Learned estimates of DFT results for materials that may not exist (not simulated directly).

| Crystal | Space group | Functional | Result |
|---|---|---|---|
| Ni8Ca8SeI | P4 | ML-r2SCAN | plasma frequency 2.11 eV |
| MoZn5 intermetallic | Cmmm | ML-r2SCAN | plasma frequency 4.19 eV |
| BaPd2F11 (barium palladium fluoride) | I4/mcm | ML-r2SCAN | plasma frequency 0.54 eV |
| PdCd4 intermetallic | I4/m | ML-r2SCAN | plasma frequency 7.02 eV |
| MgTa3Ru4 | I4/mmm | ML-r2SCAN | plasma frequency 3.49 eV |
| TiHg2Ge2Se | Fm-3m | ML-r2SCAN, from the Fermi surface | average plasma frequency 2.76 eV |
| NbV2Ru8 | C2/m | ML-r2SCAN | plasma frequency 3.90 eV |
| RbTiSb (rubidium titanium antimonide) | I4/mmm | ML-r2SCAN | plasma frequency 1.39 eV |
| Lu2CuGa3 intermetallic | P3m1 | ML-r2SCAN | plasma frequency 2.54 eV |
| Tb2PtSn | P21/m | ML-r2SCAN | plasma frequency 2.06 eV |
| Ti2ScP6 (titanium scandium phosphide) | P-6 | ML-r2SCAN | plasma frequency 2.65 eV |
| Ba6Rh2S (barium rhodium sulfide) | P2_1/c | ML-r2SCAN | plasma frequency 1.32 eV |
| Ta11PtSi24 (tantalum platinum silicide) | C2 | ML-r2SCAN | plasma frequency 2.44 eV |
| PdAu2Ga3 intermetallic | P4/mmm | ML-r2SCAN | plasma frequency 7.48 eV |
| VAl2B2 (vanadium aluminum boride) | P4/mbm | ML-r2SCAN | plasma frequency 3.75 eV |
| Ta3FeIr2 intermetallic | P4/mmm | ML-r2SCAN | plasma frequency 5.18 eV |
| InGa2Au3 intermetallic | Fm-3m | ML-r2SCAN | plasma frequency 7.88 eV |
| Sr8La16Sc3Sb21Rh32 | I-4 | ML-r2SCAN | plasma frequency 1.63 eV |
| Nb5Fe4Ir | P4/mmm | ML-r2SCAN | plasma frequency 4.31 eV |
| Hf5Ta2V3In5C5 | P6_3mc | ML-r2SCAN | plasma frequency 2.58 eV |
| Ba3In2Ga2 | P3m1 | ML-r2SCAN | plasma frequency 2.06 eV |
| ThRh3 intermetallic | P6_3/mmc | ML-r2SCAN | plasma frequency 3.88 eV |
| Ga6AgZn5 intermetallic | Cmmm | ML-r2SCAN | plasma frequency 9.09 eV |
| FeNi intermetallic | C2/m | ML-r2SCAN | plasma frequency 6.59 eV |